ML-r2SCAN meta-GGA predicts that Ag2GaH6 (Fm-3m) (remark: without LO-TO splitting) has a highest Γ-point phonon frequency of 1949 cm^-1.

ML-r²SCAN+U predicts that BaV3O8 (P21/m) (remark: without LO-TO splitting) has a highest Γ-point phonon frequency of 1002 cm^-1.

ML-r²SCAN+rVV10 gives Sr2N3H (I4_1md, No. 109) (remark: without LO-TO splitting) a highest Γ-point phonon frequency of 2967 cm^-1.

ML-r²SCANh predicts that Ga2Si2O7 (C2/m, No. 12) (remark: without LO-TO splitting) has a highest Γ-point phonon frequency of 1176 cm^-1.